Machine-learning estimates for known or invented materials (not first-principles results)

According to ML-DFT-r2SCAN, Hf₁₄Mg₃Mn₇Al₂Ir₇ (Fm3̄m) has a wavelength of the dip in reflectivity of 566 nm.

According to ML-DFT-r2SCAN, La₃Sc₃As₂N₄ (I4̄m2) has a wavelength of the dip in reflectivity of 538 nm.

At the ML-r2SCAN+rVV10 level, RbNbSe₂ (P2₁/m) shows a wavelength of the dip in reflectivity of 577 nm.

According to ML-DFT-r2SCAN, HfMnInIr (I4̄m2) has a wavelength of the dip in reflectivity of 482 nm.

At the ML-DFT-r2SCAN level, Zr₃Ti₁₁In₁₀Cu₄Au₂ (P4̄2m) shows a wavelength of the dip in reflectivity of 446 nm.

According to ML-DFT-r2SCAN, SrMgSn (P6̄m2) has a wavelength of the dip in reflectivity of 419 nm.

At the ML-DFT-r2SCAN level, Mn₄Zn₃Fe₁₇Ni₃Bi₃ (P6₃/mmc) shows a wavelength of the dip in reflectivity of 488 nm.

According to ML-DFT-r2SCAN, GdCuRe₃Si₆Pb (P1̄) has a wavelength of the dip in reflectivity of 557 nm.

According to ML-DFT-r2SCAN, Hf₉Zn₅Pd₁₄Au₈ (P2/m) has a wavelength of the dip in reflectivity of 488 nm.

At the ML-DFT-r2SCAN level, ZrCo₅Nb₄ (P4/mmm) shows a wavelength of the dip in reflectivity of 623 nm.

According to ML-DFT-r2SCAN, Ti₃Cu₄Ge₂ (R3̄m) has a wavelength of the dip in reflectivity of 479 nm.

At the ML-DFT-r2SCAN level, Ca₃Zn₄Ga₄ (I4̄3m) shows a wavelength of the dip in reflectivity of 478 nm.

At the ML-DFT-r2SCAN level, Zn₂Co₂RhPtAl₂ (R3) shows a wavelength of the dip in reflectivity of 473 nm.

According to ML-DFT-r2SCAN, LaCdAg₂Al₂ (P3̄m1) has a wavelength of the dip in reflectivity of 567 nm.

According to ML-DFT-r2SCAN, Ga₃Bi₆Ru₃O₁₉ (P222₁) has a wavelength of the dip in reflectivity of 541 nm.

According to ML-DFT-r2SCAN, GdRu2Si2 (I4/mmm) has a wavelength of the dip in reflectivity of 522 nm.

At the ML-DFT-r2SCAN level, La₂MnZnN (P4̄m2) shows a wavelength of the dip in reflectivity of 609 nm.

At the ML-DFT-r2SCAN level, Si₄Sn₂MgSb (C2/m) shows a wavelength of the dip in reflectivity of 553 nm.

According to ML-DFT-r2SCAN, CaAu₂Sr₂Ga₂ (R3̄m) has a wavelength of the dip in reflectivity of 523 nm.

At the ML-r2SCAN+rVV10 level, KEuSe₂ (P3̄1m) shows a wavelength of the dip in reflectivity of 590 nm.

According to ML-DFT-r2SCAN, Rb₂Ag₁₇ (Fmmm) has a wavelength of the dip in reflectivity of 539 nm.

According to ML-DFT-r2SCAN, Zr₂FeRh₃ (Immm) has a wavelength of the dip in reflectivity of 500 nm.

According to ML-r2SCAN+rVV10, Ba₂Ti₃Sb₇Pd₂ (R3m) has a wavelength of the dip in reflectivity of 508 nm.

At the ML-DFT-r2SCAN level, BaNiP₂Pt₈ (P6₃/mmc) shows a wavelength of the dip in reflectivity of 542 nm.

According to ML-DFT-r2SCAN, V₇Al₂ (P3̄m1) has a wavelength of the dip in reflectivity of 484 nm.

At the ML-DFT-r2SCAN level, TiCrP (P6̄2m) shows a wavelength of the dip in reflectivity of 498 nm.

At the ML-DFT-r2SCAN level, Sc₄VGa₅ (P4/nmm) shows a wavelength of the dip in reflectivity of 564 nm.

According to ML-DFT-r2SCAN, MoIn₂Sn₃ (Pmc2₁) has a wavelength of the dip in reflectivity of 558 nm.

At the ML-r2SCAN+rVV10 level, Si3Se4 (R-3m) shows a wavelength of the dip in reflectivity of 636 nm.

According to ML-r2SCAN+rVV10, VNi₃P₃ (Cmc2₁) has a wavelength of the dip in reflectivity of 502 nm.

At the ML-DFT-r2SCAN level, Y₂Zn₂Hf (C2/c) shows a wavelength of the dip in reflectivity of 451 nm.

According to ML-DFT-r2SCAN, Sr₂NiPdAl₄ (Amm2) has a wavelength of the dip in reflectivity of 491 nm.